Properties predicted by machine learning for materials that may not exist (not calculations):

Calculations on La2Te3 (P21/m) with ML-DFT-r2SCAN yield a highest phonon frequency of 167 cm-1.

With ML-r2SCAN+U, we obtain for Rb$_{2}$CdCl$_{4}$ (rubidium cadmium chloride) (No. 10) a highest phonon frequency of 257 cm-1.

Calculations on Cu$_{2}$CdRh$_{3}$Se$_{8}$ (copper cadmium rhodium selenide) (No. 166) with ML-DFT-r2SCAN yield a highest phonon frequency of 254 cm-1.

Calculations on Ac$_{2}$ZnPtO$_{6}$ (actinium zinc platinum oxide) (No. 148) with ML-DFT-r2SCAN yield a highest phonon frequency of 675 cm-1.

Calculations on Ca3SbCl3 (Pm-3m) with ML-r2SCAN+rVV10 yield a highest phonon frequency of 289 cm-1.

Calculations on NaTcSe$_{4}$ (sodium technetium selenide) (No. 88) with ML-DFT-r2SCAN yield a highest phonon frequency of 334 cm-1.

Calculations on intermetallic EuMn$_{4}$Ga$_{3}$Rh$_{3}$ (No. 6) with ML-DFT-r2SCAN yield a highest phonon frequency of 255 cm-1.

With ML-r2SCAN+U, we obtain for Cu10Al11SiO23(OH) (Pm) a highest phonon frequency of 2045 cm-1.

With ML-DFT-r2SCAN, we obtain for CsMgP (cesium magnesium phosphide) (No. 129) a highest phonon frequency of 347 cm-1.

With ML-r2SCAN+U, we obtain for Y$_{2}$Cr$_{2}$N$_{7}$ (yttrium chromium nitride) (No. 88) a highest phonon frequency of 1253 cm-1.

Calculations on SrPt$_{2}$S$_{3}$ (strontium platinum sulfide) (No. 92) with ML-DFT-r2SCAN yield a highest phonon frequency of 428 cm-1.

Calculations on CaSnS$_{2}$ (calcium tin sulfide) (No. 14) with ML-DFT-r2SCAN yield a highest phonon frequency of 318 cm-1.